Estimates, from a fitted model

Each compound, then its ML-estimated fundamental gap [eV]
InP0.88Sb0.12 [F-43m]: 1.07
BaSiSnO5: 4.64
Cs2AsP2O8: 4.96
LaSbCaO: 1.39
Nd0.99Gd0.01O2: 4.32
Ba3Ni2O6: 1.13
Cs3Ge2SbSe11 [Cc]: 1.76
Cs5Nd3H2O8: 4.09
Cs2ErCu3Se0.01Te3.99: 1.38
Li2Sr0.16Ca1.84Si2O7 [P6_122]: 7.07
Ge4Te0.92Se0.08S3: 1.04
YBiO4 [P2_1/c]: 2.43
Na2CdPbS4 [I-4]: 2.10
RbAs(HO2)2: 5.32
BaCu2GeSeS3: 2.38
ZnMoP0.02N1.98: 1.27